Ba2Mg(BTe3)2 (C2) | ML-r2SCAN meta-GGA | average electron effective mass 0.64 m0
crystalline Pt3Nb deposited on a-Al2O3, with 4.5 interfacial O atoms per nm² | ML-r2SCAN meta-GGA (remark: a learned potential made the glass; this method failed a lab check) | effective metal work function 5.57 eV
La3Ca10Sr5Si2O30 (P2) | ML-HSE06 hybrid DFT | estimated VBM–CBM gap 0.98 eV
Pt3Te4/GaN (0001) contact | ML-r2SCAN meta-GGA | interfacial energy per unit area (γ_int) 1.41 J/m2
SnCdAg2S4 (P2_1/m) | ML-r2SCAN meta-GGA | lattice contribution to the thermal conductivity at 300 K (directional average, single isotope per element, r2SCAN + BTE) 0.59 W/(m·K)
SbNH3F5 (P2_1/c) | ML-r2SCAN+rVV10 | average electron effective mass 0.77 m0
SrRu2Au4 (I4/mmm), (001) surface | an ML model of the study of adsorption in HSE06+D4 (starting from r2SCAN's structures) | HSE06+D4 adsorption energy of hydrogen -0.23 eV
1L WSSe (S side down)/AuIn2 (111) interface | ML-r2SCAN+rVV10 | unrelaxed work of separation W_sep 0.42 J/m2